Machine-learning estimates, not calculations

formula, functional, remark, work of separation [J/m²]
tetragonal Ti5Se4 (110)/trigonal MgBr2 (0001) interface, ML-estimated r²SCAN+rVV10, this method failed a lab check: work of separation, 0.29
orthorhombic CrB (111)/cubic GeTe (100) interface, ML-estimated r²SCAN+rVV10, this method failed a lab check: work of separation, 1.71
W (110) [Im-3m]/cubic HoN (100) interface, ML-estimated r²SCAN+rVV10, this method failed a lab check: work of separation, 2.59
tetragonal Gd2BiO2 (101)/trigonal La2O3 (0001) interface, ML-estimated r²SCAN+rVV10, this method failed a lab check: work of separation, 1
cubic ScB12 (110)/rhombohedral LaCuO3 (11-20) interface, ML-estimated r²SCAN+rVV10, -, 4.44
tetragonal TaNi2 (110)/cubic BeTe (110) interface, ML-estimated r²SCAN+rVV10, this method failed a lab check: work of separation, 1.86
Mg (0001) on top of Ta-terminated TaB2 (0001) (aluminium diboride type), ML-estimated r²SCAN+rVV10, "this method has passed no lab check, and failed one on pairs that react", 3.02
rhombohedral Zr3O (11-23)/cubic Ag (111) interface, ML-estimated r²SCAN+rVV10, -, 2.73
tetragonal Mo2B (001)/orthorhombic Bi2SiO5 (110) interface, ML-estimated r²SCAN+rVV10, this method failed a lab check: work of separation, 2.31
La(111) on Mo2B(101) (CuAl2 structure), ML-estimated r²SCAN+rVV10, "this method has passed no lab check, and failed one on pairs that react", 3.21
tetragonal CoSn2 (100)/monoclinic ZrSe3 (001) interface, ML-estimated r²SCAN+rVV10, this method failed a lab check: work of separation, 0.5
hexagonal Ru (10-10)/rhombohedral RbLaS2 (10-11) interface, ML-estimated r²SCAN+rVV10, this method failed a lab check: work of separation, 1.6
orthorhombic Ir2Si (010)/tetragonal W2B (001) interface, ML-estimated r²SCAN+rVV10, -, 5.76
tetragonal MoSi2 (101)/rhombohedral Bi2Te3 (0001) interface, ML-estimated r²SCAN+rVV10, this method failed a lab check: work of separation, 0.59
R-3m RbTmO2(10-14) on I41/a SrMoO4(112), ML-estimated r²SCAN+rVV10, -, 0.79
Fd-3m LaRu2(110) on Fm-3m Rh(110), ML-estimated r²SCAN+rVV10, -, 4.92
Pm-3m Pd3Sn(110) on Fm-3m KI(110), ML-estimated r²SCAN+rVV10, this method failed a lab check: work of separation, 0.85
cubic ZnS (100)/orthorhombic CoAsS (010) interface, ML-estimated r²SCAN+rVV10, -, 0.93
cubic Pt (100)/cubic CuAu3 (110) interface, ML-estimated r²SCAN+rVV10, -, 3.52
cubic CoSi2 (111)/hexagonal NbB2 (0001) interface, ML-estimated r²SCAN+rVV10, -, 4.76
rhombohedral Pt3Te4 (0001)/monoclinic Cu2SiS3 (010) interface, ML-estimated r²SCAN+rVV10, this method failed a lab check: work of separation, 0.29
cubic Au (111)/trigonal Ag2F (10-10) interface, ML-estimated r²SCAN+rVV10, -, 1.45
orthorhombic Ag2SO4 (001)/hexagonal MgMoN2 (0001) interface, ML-estimated r²SCAN+rVV10, -, 1.89
cubic Cu (110)/monoclinic LiTa3O8 (110) interface, ML-estimated r²SCAN+rVV10, this method failed a lab check: work of separation, 0.79
cubic AlAs (110)/orthorhombic Sb2S3 (100) interface, ML-estimated r²SCAN+rVV10, -, 0.45
Pnma IrSi(101) on Pnma Ni2Ge(100), ML-estimated r²SCAN+rVV10, -, 2.93
cubic NiO (100)/orthorhombic RuAs2 (101) interface, ML-estimated r²SCAN+rVV10, -, 1.09
hexagonal Ti2GaC (0001)/trigonal Mg4Ta2O9 (0001) interface, ML-estimated r²SCAN+rVV10, this method failed a lab check: work of separation, 2.49
tetragonal WB (001)/cubic Pd (100) interface, ML-estimated r²SCAN+rVV10, -, 4.29
Mo(110) on OsO2(110) (rutile structure), ML-estimated r²SCAN+rVV10, "this method has passed no lab check, and failed one on pairs that react", 3.95
tetragonal Pt2Si (100)/rhombohedral Bi (0001) interface, ML-estimated r²SCAN+rVV10, -, 1.2
Pm-3n Nb3Te(110) on P-3m1 BaMg2As2(10-11), ML-estimated r²SCAN+rVV10, this method failed a lab check: work of separation, 2.06